Estimates for ideal, clean interfaces

Compound	Theory	Remark	Interfacial work of separation [J/m^2]
Tm$_{2}$O$_{2}$S(0001) (P$\bar{3}$m1)/LaOS(111) (Cmce) stack	ML-r2SCAN+rVV10	-	0.73
Ni(111)/LaGaO$_{3}$(010) (orthorhombic perovskite type) interface	ML-r2SCAN+rVV10	this method failed a lab check: a work of adhesion's change between two substrates	2.22
Co(100) (Fm$\bar{3}$m)/Hf(10$\bar{1}$1) (P6$_{3}$/mmc) stack	ML-r2SCAN+rVV10	-	4.78
PtCoO$_{2}$(0001) (R$\bar{3}$m)/Ta$_{2}$B(211) (I4/mcm) stack	ML-r2SCAN+rVV10	-	6.84
ZrTe$_{3}$(001) (P2$_{1}$/m)/ZrAl$_{3}$(001) (I4/mmm) stack	ML-r2SCAN+rVV10	-	1.16
ZrTe(11$\bar{2}$0) (P$\bar{6}$m2)/Cu(100) (Fm$\bar{3}$m) stack	ML-r2SCAN+rVV10	-	2.06
YbIn(110) (Pm$\bar{3}$m)/Ca$_{2}$Ge(011) (Pnma) stack	ML-r2SCAN+rVV10	this method failed a lab check: work of separation	1.35
Pt(001)/NiSi(210) (MnP type) interface	ML-r2SCAN+rVV10	this method has passed no lab check, and failed one on pairs that react	4.2
SnSb$_{2}$Te$_{4}$(0001) (R$\bar{3}$m)/CdF$_{2}$(110) (Fm$\bar{3}$m) stack	ML-r2SCAN+rVV10	-	0.34
RuAl(110)/SiC(10$\bar{1}$0) (4H structure) interface	ML-r2SCAN+rVV10	this method failed its lab check	3.3
ZrSe$_{2}$(0001) (P$\bar{3}$m1)/CaCl$_{2}$(110) (Pnnm) stack	ML-r2SCAN+rVV10	-	0.14
I4/mcm Cr5B3(001) on Cmcm Pd3Te2(010)	ML-r2SCAN+rVV10	-	3.94
Mo$_{5}$Ge$_{3}$(100) (I4/mcm)/YNi$_{2}$(100) (Fd$\bar{3}$m) stack	ML-r2SCAN+rVV10	-	2.92
Be(0001)/N-terminated TaN(10$\bar{1}$2) (tungsten carbide structure) interface	ML-r2SCAN+rVV10	this method has passed no lab check, and failed one on pairs that react	2.92
Pd$_{3}$Te$_{2}$(110) (Cmcm)/Pd(100) (Fm$\bar{3}$m) stack	ML-r2SCAN+rVV10	-	2.6
R-3m HgIn(01-12) on Pnma IrSi(011)	ML-r2SCAN+rVV10	-	1.8
NbRu(101) (P4/mmm)/LaZn(111) (Pm$\bar{3}$m) stack	ML-r2SCAN+rVV10	-	2.94
TiSe$_{2}$(0001) (P$\bar{3}$m1)/Ge$_{2}$Sb$_{2}$Te$_{5}$(0001) (P$\bar{3}$m1) stack	ML-r2SCAN+rVV10	this method failed a lab check: work of separation	0.29
Fm-3m HfN(100) on P42/mnm CoGa3(100)	ML-r2SCAN+rVV10	-	2.23
Sr(111)/SiC(11$\bar{2}$0) (4H structure) interface	ML-r2SCAN+rVV10	this method failed its lab check	2.12
TiC(100) (Fm$\bar{3}$m)/IrF$_{3}$(10$\bar{1}$4) (R$\bar{3}$c) stack	ML-r2SCAN+rVV10	this method failed a lab check: work of separation	2.32
Ti$_{2}$Se(110) (Pnnm)/MoTe$_{2}$(0001) (P6$_{3}$/mmc) stack	ML-r2SCAN+rVV10	this method failed a lab check: work of separation	1.34
Tc(10$\bar{1}$1) (P6$_{3}$/mmc)/ScGe(111) (Cmcm) stack	ML-r2SCAN+rVV10	-	3.7
CuS(0001) (P6$_{3}$/mmc)/Nb$_{21}$S$_{8}$(110) (I4/m) stack	ML-r2SCAN+rVV10	-	4.32
P-6m2 MoC(11-20) on Pbcn CaNb2O6(100)	ML-r2SCAN+rVV10	this method failed a lab check: work of separation	1.36
Ag$_{2}$F(01$\bar{1}$1) (P$\bar{3}$m1)/CaCrO$_{4}$(100) (I4$_{1}$/amd) stack	ML-r2SCAN+rVV10	this method failed a lab check: work of separation	0.89
CsS(010) (Immm)/NaNO$_{3}$(0001) (R$\bar{3}$c) stack	ML-r2SCAN+rVV10	-	0.51
ThO$_{2}$(111) (Fm$\bar{3}$m)/RbErS$_{2}$(0001) (R$\bar{3}$m) stack	ML-r2SCAN+rVV10	-	0.19
Ti$_{2}$C(100) (Fd$\bar{3}$m)/Be(0001) (P6$_{3}$/mmc) stack	ML-r2SCAN+rVV10	-	3.02
Pm-3m ZrRh3(100) on P63/mmc MoSe2(0001)	ML-r2SCAN+rVV10	this method failed a lab check: work of separation	1.7
Pm-3m TaIr3(110) on Fm-3m ZrN(100)	ML-r2SCAN+rVV10	-	3.48
V$_{3}$S(110) (I$\bar{4}$2m)/Nb$_{3}$B$_{4}$(001) (Immm) stack	ML-r2SCAN+rVV10	-	4.88